InAs3N6 (Pna21) | ML-r²SCAN | formation energy per atom: 0.22 eV atom⁻¹
Pt36Ag2Ni3V4Ti3 (No. 2) | ML-r²SCAN | formation energy per atom: -0.45 eV atom⁻¹